Estimates, from a fitted model

For each compound: ML-estimated thermal conductivity [W/(cm K)]; ML-estimated modulus of rigidity [GPa]
SrCsAs: 0.0080 9.2
BaBe2Sn3N6: 0.059 79
Rb2AuSb: 0.0081 7.5
Ba3H5Pt: 0.0321 18.6
W2Se5: 0.083 28.6
Hf4NdAs12: 0.0442 57
BaTl2SnS4: 0.0062 13.6
Na6MoN4: 0.0367 26.6
Ge3Ir: 0.090 54
H8N2S: 0.0234 5.7
CuFe1.8Sn0.2S4: 0.0290 33.0
In2Ge3S9: 0.0201 15.0
Ba3Al3N5: 0.0285 42.4
Fe3Cl7: 0.0255 12.2
Al0.85B0.15N: 0.101 130
K3AgTe2: 0.0109 7.3